Surrogate-model predictions

Task: estimate the ML-predicted r2SCAN+rVV10 result for hexagonal TaSi2(10-10) grown on trigonal SiTe2(0001).
Answer: work of separation 1.82 J/m²